Predictions of a model fitted to DFT (not first-principles results):

When orthorhombic NdBO<sub>3</sub> (space group Pnma, No. 62) is calculated with ML-HSE06 hybrid DFT, the electronic contribution to the dielectric constant is 3.38. We ran ML-r²SCAN+rVV10 with HSE06 band edges on Nb<sub>2</sub>O<sub>5</sub>(100) [C2/c] contacted by HfIr<sub>3</sub>(111) [Pm-3m] (remark: this method failed a lab check) and found that its barrier height Φ<sub>Bn</sub> is 0.66 eV. When Sc4NbN5 (space group I4/m) is calculated with ML-r2SCAN meta-GGA, the modulus of rigidity is 181 GPa. We ran ML-r2SCAN meta-GGA on tetragonal Hf<sub>2</sub>Ni<sub>2</sub>TlAs (space group I-42d, No. 122) and found that its static dielectric constant κ is 26.3. We ran ML-r2SCAN meta-GGA on rhombohedral NiSc<sub>6</sub>S<sub>6</sub> (space group R-3, No. 148) and found that its estimated E<sub>gap</sub> is 0.00 eV. We ran ML-r2SCAN meta-GGA on Sr5Au2Zn (space group I4/mcm) and found that its bulk modulus B is 26.9 GPa. When tetragonal ordered CdTe<sub>0.5</sub>S<sub>0.5</sub> (102) (space group I-42d, No. 122) (from the bulk band edges) is calculated with ML-HSE06 hybrid DFT, the valence band maximum below the vacuum level is 6.09 eV. When monoclinic CsSr<sub>3</sub>Lu<sub>2</sub>AsO<sub>8</sub> (space group P2<sub>1</sub>/c, No. 14) is calculated with ML-r2SCAN meta-GGA, the E<sub>f</sub> is -2.85 eV atom⁻¹. We ran ML-r2SCAN meta-GGA on BaTi2Ge (space group P42/mmc) and found that its E<sub>f</sub> is -0.27 eV atom⁻¹. When a dilute Ag impurity in rhombohedral Bi (space group R-3m, No. 166) is calculated with ML-r²SCAN+rVV10, the solution energy relative to the elemental solute is 1.09 eV. When RuAs<sub>2</sub>(010) [Pnnm] contacted by CoAl(110) [Pm-3m] is calculated with ML-r²SCAN+rVV10 with HSE06 band edges (remark: this method failed a lab check), the barrier height Φ<sub>Bn</sub> is -0.05 eV. When a neutral B vacancy in BaSb2O(BO3)2 (space group P63/m) (B-rich) is calculated with ML-r2SCAN meta-GGA, the energy of formation is 8.20 eV. We ran ML-r²SCAN+rVV10 with HSE06 band edges on AlGa<sub>3</sub>N<sub>4</sub>(010) [Cm] [wurtzite (11-20)] contacted by ScTe(10-10) [P6<sub>3</sub>/mmc] (remark: this method failed a lab check) and found that its barrier height Φ<sub>Bn</sub> is 1.14 eV. We ran ML-r²SCAN+rVV10 on bilayer Zn2Al2Te5 (remark: this method failed a lab check) and found that its work of adhesion (W<sub>ad</sub>) is 0.265 J/m². When triclinic Ba<sub>8</sub>Ga<sub>4</sub>As<sub>4</sub>S<sub>3</sub>O<sub>21</sub> (-311) (space group P1, No. 1) (from the bulk band edges) is calculated with ML-r2SCAN meta-GGA, the valence band maximum below the vacuum level is 5.08 eV. We ran ML-r²SCAN+rVV10 on USeN4 (space group I4/m) and found that its hole effective mass m<sub>p</sub>* is 1.45 m₀.